Task: estimate the ML-r2SCAN+U result for Na2NiCl4 (No. 55) (remark: without LO-TO splitting).
Answer: maximum zone-center phonon frequency (no LO-TO splitting) 285 cm-1

Q: What does ML-DFT (r2SCAN) give for Li6Y2Te3S3 (No. 162) (remark: without LO-TO splitting)?
A: The maximum zone-center phonon frequency (no LO-TO splitting) is 411 cm-1.

Q: What does ML-DFT (r2SCAN) give for Cu3PSe2O2 (C2) (remark: without LO-TO splitting)?
A: The maximum zone-center phonon frequency (no LO-TO splitting) is 871 cm-1.

Task: estimate the ML-DFT (r2SCAN) result for Zn2MoO5 (R-3c) (remark: without LO-TO splitting).
Answer: maximum zone-center phonon frequency (no LO-TO splitting) 921 cm-1

Q: What does ML-r2SCAN+rVV10 give for Sb2As2Se5O5 (No. 2) (remark: without LO-TO splitting)?
A: The maximum zone-center phonon frequency (no LO-TO splitting) is 832 cm-1.

Q: What does ML-DFT (r2SCAN) give for ZrScBi5P5 (No. 129) (remark: without LO-TO splitting)?
A: The maximum zone-center phonon frequency (no LO-TO splitting) is 337 cm-1.

Task: estimate the ML-DFT (r2SCAN) result for Li2CeSe3 (No. 73) (remark: without LO-TO splitting).
Answer: maximum zone-center phonon frequency (no LO-TO splitting) 282 cm-1

Task: estimate the ML-DFT (r2SCAN) result for Sr3Zn3Te2O12 (No. 230) (remark: without LO-TO splitting).
Answer: maximum zone-center phonon frequency (no LO-TO splitting) 724 cm-1

Q: What does ML-DFT (r2SCAN) give for NiS (P42/m) (remark: without LO-TO splitting)?
A: The maximum zone-center phonon frequency (no LO-TO splitting) is 396 cm-1.

Task: estimate the ML-r2SCAN+U result for InGe2V3O9 (No. 194) (remark: without LO-TO splitting).
Answer: maximum zone-center phonon frequency (no LO-TO splitting) 845 cm-1

Task: estimate the ML-DFT (r2SCAN) result for HfTiOTe3 (No. 65) (remark: without LO-TO splitting).
Answer: maximum zone-center phonon frequency (no LO-TO splitting) 518 cm-1

Task: estimate the ML-DFT (r2SCAN) result for Sm3Cr3GeP2S15 (Pnma) (remark: without LO-TO splitting).
Answer: maximum zone-center phonon frequency (no LO-TO splitting) 563 cm-1

Task: estimate the ML-hybrid DFT (HSE06) result for SiBi2B6S12O3 (No. 2) (remark: without LO-TO splitting).
Answer: maximum zone-center phonon frequency (no LO-TO splitting) 1426 cm-1

Q: What does ML-DFT (r2SCAN) give for Bi2RuO5 (Immm) (remark: without LO-TO splitting)?
A: The maximum zone-center phonon frequency (no LO-TO splitting) is 645 cm-1.

Q: What does ML-DFT (r2SCAN) give for Ca3La4O9 (No. 146) (remark: without LO-TO splitting)?
A: The maximum zone-center phonon frequency (no LO-TO splitting) is 585 cm-1.

Task: estimate the ML-r2SCAN+U result for MgMnGe2O6 (No. 146) (remark: without LO-TO splitting).
Answer: maximum zone-center phonon frequency (no LO-TO splitting) 707 cm-1

Task: estimate the ML-DFT (r2SCAN) result for Lu3CuO5 (C2/m) (remark: without LO-TO splitting).
Answer: maximum zone-center phonon frequency (no LO-TO splitting) 700 cm-1

Q: What does ML-r2SCAN+rVV10 give for NaCeTlAsS6 (P1) (remark: without LO-TO splitting)?
A: The maximum zone-center phonon frequency (no LO-TO splitting) is 433 cm-1.

Task: estimate the ML-DFT (r2SCAN) result for CaZn2BAsP2 (No. 31) (remark: without LO-TO splitting).
Answer: maximum zone-center phonon frequency (no LO-TO splitting) 794 cm-1

Task: estimate the ML-DFT (r2SCAN) result for MnNi2O3 (No. 9) (remark: without LO-TO splitting).
Answer: maximum zone-center phonon frequency (no LO-TO splitting) 548 cm-1

Task: estimate the ML-r2SCAN+U result for LiCuO2 (P21/c) (remark: without LO-TO splitting).
Answer: maximum zone-center phonon frequency (no LO-TO splitting) 652 cm-1

Task: estimate the ML-DFT (r2SCAN) result for CaTiTeO6 (No. 163) (remark: without LO-TO splitting).
Answer: maximum zone-center phonon frequency (no LO-TO splitting) 719 cm-1

Task: estimate the ML-r2SCAN+rVV10 result for NaHgGePd2S6 (F-43m) (remark: without LO-TO splitting).
Answer: maximum zone-center phonon frequency (no LO-TO splitting) 384 cm-1

Q: What does ML-DFT (r2SCAN) give for Ba3InRhO6 (No. 167) (remark: without LO-TO splitting)?
A: The maximum zone-center phonon frequency (no LO-TO splitting) is 553 cm-1.